Rough figures, taken from calculations and perturbed at random.

With exchange and correlation described by approximate r2SCAN+rVV10, the unrelaxed work of separation for the As(0001)/SnO monolayer contact is about 0.6 J/m².
Evaluating the unrelaxed work of separation for a Ti3Tc electrode on Al2O3 (remark: a learned potential made the glass) with approximate r2SCAN meta-GGA gives about 3.6 J/m².
Question: For the Ru(10-10)/ZrS2 monolayer contact (remark: the sheet didn't stay whole), what is the unrelaxed work of separation in approximate r2SCAN+rVV10? Answer: 2.5 J/m².
Approximate r2SCAN meta-GGA | a Sr3Ir electrode on Al2O3 (remark: a learned potential made the glass) | unrelaxed work of separation | about 1.34 J/m²
Turning to a crystalline AlCu electrode on HfO2 (remark: a learned potential made the glass), the approximate r2SCAN meta-GGA unrelaxed work of separation amounts to 2.1 J/m².
Here the unrelaxed work of separation for monolayer WSSe (S side down) on Mg(0001) is given by approximate r2SCAN+rVV10 as 0.6 J/m².
We report the approximate r2SCAN+rVV10 unrelaxed work of separation for the HfSiS/HfS2 monolayer contact as 0.1 J/m².
Question: For monolayer HfS2 on Au(111), what is the unrelaxed work of separation in approximate r2SCAN+rVV10? Answer: about 0.58 J/m².
